Surrogate-model predictions

Formula, Space group, Case, Method, Remark, Result
alpha-quartz SiO2, P3221, As on O's site next to Ca on Si's site, ML-HSE06, shallow levels aren't counted, transition level above valence band (0/-1) 3.78 eV
2H-MoS2, P63/mmc, niobium-gallium pair (Nb_Mo–Ga_Mo), estimated HSE06, shallow levels aren't counted, transition level above valence band (-1/-2) 0.65 eV